Na₂Sr₃Mg₃SiGeS₆ in I4̄3m, cubic, neutral vacancy on the sulfur sublattice, μ_S at the S-rich limit by ML-r2SCAN → formation energy 4.91 eV